ML estimates.

According to ML-r2SCAN meta-GGA, a neutral vacant calcium site (VCa) in Ca2IrO4 in P21/c (Ca-rich chemical potentials) has an E_f of 6.29 eV. According to ML-r2SCAN meta-GGA, a neutral vacant nickel site (VNi) in NiPdP in P4/nmm (Ni-rich chemical potentials) has an E_f of 0.73 eV. According to ML-r2SCAN meta-GGA, a neutral vacant oxygen site (VO) in Ba3ScPu2O9 in P-3m1 (O-rich chemical potentials) has an E_f of 4.46 eV. According to ML-r²SCAN+U, a neutral W vacancy in NaSrFeWO6 in P21 (W-rich) has an E_f of 13.83 eV. At the ML-r2SCAN meta-GGA level, a neutral vacant copper site (VCu) in Cu2AlGaSe4 in Pmn21 (Cu-rich chemical potentials) shows an E_f of 0.05 eV. According to ML-r2SCAN meta-GGA, a neutral vacant sulfur site (VS) in MgAlPS in R3m (S-rich chemical potentials) has an E_f of 4.73 eV. According to ML-r2SCAN meta-GGA, a neutral vacant aluminum site (VAl) in ruthenium aluminide (RuAl) in Pm-3m (Al-rich chemical potentials) has an E_f of 4.40 eV. According to ML-r²SCAN+rVV10, a neutral vacant sulfur site (VS) in calcium titanium sulfide (CaTiS3) in R-3 (S-rich chemical potentials) has an E_f of 3.16 eV. According to ML-r2SCAN meta-GGA, a neutral vacant yttrium site (VY) in Y2W3Si4 in P21/c (Y-rich chemical potentials) has an E_f of 3.32 eV. At the ML-r2SCAN meta-GGA level, a neutral Pt vacancy in YPt3 in P4/mmm (Pt-rich) shows an E_f of 1.19 eV. According to ML-r2SCAN meta-GGA, a neutral vacant germanium site (VGe) in Pd2ZnGeO6 in P21/c (Ge-rich chemical potentials) has an E_f of 6.71 eV. At the ML-r²SCANh level, a neutral Se vacancy in BAl2Se4 in P4/nnc (Se-rich) shows an E_f of 2.98 eV. According to ML-r2SCAN meta-GGA, a neutral vacant indium site (Va_In) in V10InCo4N4 in P3m1 (In-rich chemical potentials) has an E_f of 1.69 eV. According to ML-r²SCAN+rVV10, a neutral vacant chlorine site (VCl) in Pb3S2Cl2 in C2/m (Cl-rich chemical potentials) has an E_f of 3.29 eV. At the ML-r²SCAN+U level, a neutral vacant oxygen site (VO) in NiSc2SbO6 in R-3 (O-rich chemical potentials) shows an E_f of 3.84 eV. At the ML-r2SCAN meta-GGA level, a neutral vacant aluminum site (VAl) in HfTiAl8C8 in P4/n (Al-rich chemical potentials) shows an E_f of 3.95 eV.